Estimates for ideal, clean interfaces

1. TiCoSb (110) with a BaWO4 (001) overlayer: ML-r2SCAN+rVV10 work of separation W_sep 0.82 J m⁻²
2. Ir (111) with a Pt (100) overlayer: ML-r2SCAN+rVV10 work of separation W_sep 4.69 J m⁻²
3. NdCd (100) with a HfSi (110) overlayer: ML-r2SCAN+rVV10 work of separation W_sep 2.58 J m⁻²
4. Fm-3m NbN(100) on Cmcm InI(010): ML-r2SCAN+rVV10 (remark: this method failed a lab check: work of separation) work of separation W_sep 0.71 J m⁻²